Output of a DFT surrogate:

| Compound | Space group | System | Theory | Result |
|---|---|---|---|---|
| Cu₁₃Be₃Ge₂ | #187 | (101̄0) surface | ML-RPBE | adsorption energy of atomic oxygen at the GGA-RPBE level -0.23 eV |
| Ho₂SnS | #141 | (001) surface | an ML model of the study of adsorption in HSE06+D4 (starting from r2SCAN's structures) | HSE06+D4 adsorption energy of hydrogen 0.18 eV |
| Zr₉O₂N₄ | #165 | (101̄4) surface | an ML model of the study of adsorption in HSE06+D4 (starting from r2SCAN's structures) | HSE06+D4 adsorption energy of nitrogen -2.91 eV |
| Nb₃Zn | #65 | (001) surface | ML-RPBE | adsorption energy of atomic chlorine at the GGA-RPBE level -1.83 eV |
| Lu2Al4O9 | Pbam | (001) surface | an ML model of the study of adsorption in HSE06+D4 (starting from r2SCAN+rVV10's structures) | ΔE_ads(CO) at the HSE06-D4 level -0.82 eV |
| La₂SnIrRh | #164 | (011̄1) surface | ML-r2SCAN | Ead of H using r²SCAN -0.73 eV |
| Si₄Ti₄Co | #139 | (301) surface | ML-RPBE | ΔE_ads(OH) at the RPBE level -1.35 eV |
| HfGeO₄ | #21 | (001) surface | an ML model of the study of adsorption in HSE06+D4 (starting from r2SCAN+rVV10's structures) | ΔE_ads(CO) at the HSE06-D4 level -0.60 eV |